Estimates for ideal, clean interfaces

Pmn21 Te2SO7(010) on Fm-3m NaBr(100) by surrogate r2SCAN+rVV10 -> work of separation 0.06 J/m²
cubic Li (110) on a tetragonal BiOBr (001) substrate by surrogate r2SCAN+rVV10 (remark: this method failed a lab check: work of separation) -> work of separation 0.78 J/m²
Ag (111) bonded to Li2SiO3 (100) by surrogate r2SCAN+rVV10 (remark: this method failed a lab check: a work of adhesion's change between two substrates) -> work of separation 0.41 J/m²
tetragonal CoGa3 (111) on a tetragonal Cs2HgO2 (101) substrate by surrogate r2SCAN+rVV10 (remark: this method failed a lab check: work of separation) -> work of separation 1.02 J/m²